ML-r2SCAN+rVV10 predicts that SnO$_2$ (100) [P4$_2$/mnm] with a RuS$_2$ (100) [Pa$\bar{3}$] overlayer has a shortest nearest-neighbour distance across the interface of 2.09 Å. ML-r2SCAN+rVV10 gives Ga$_2$AsP (100) [P$\bar{4}$m2] [zincblende (110)] with a MgV$_2$O$_6$ (001) [C2/m] overlayer a shortest nearest-neighbour distance across the interface of 1.97 Å. ML-r2SCAN+rVV10 gives ThS$_2$ (100) [Pnma] with a Li$_2$Te (110) [Fm$\bar{3}$m] overlayer a shortest nearest-neighbour distance across the interface of 2.39 Å. ML-r2SCAN+rVV10 gives Ca$_4$P$_2$O (001) [I4/mmm] with a CuGaO$_2$ (01$\bar{1}$2) [R$\bar{3}$m] overlayer a shortest nearest-neighbour distance across the interface of 2.30 Å. ML-r2SCAN+rVV10 gives Mg (0001) [P6$_3$/mmc] with a TiGe$_2$ (010) [Fddd] overlayer a shortest nearest-neighbour distance across the interface of 2.62 Å. ML-r2SCAN+rVV10 gives Cu$_2$WS$_4$ (001) [I$\bar{4}$2m] with an Al (100) [Fm$\bar{3}$m] overlayer a shortest nearest-neighbour distance across the interface of 2.55 Å. ML-r2SCAN+rVV10 gives R32 Ni3S2(01-12) on R-3m LaCuO2(11-20) a shortest nearest-neighbour distance across the interface of 1.90 Å. ML-r2SCAN+rVV10 gives Fe$_2$O$_3$ (01$\bar{1}$2) [R$\bar{3}$c] with a DyCl$_3$ (021) [Cmcm] overlayer a shortest nearest-neighbour distance across the interface of 2.19 Å.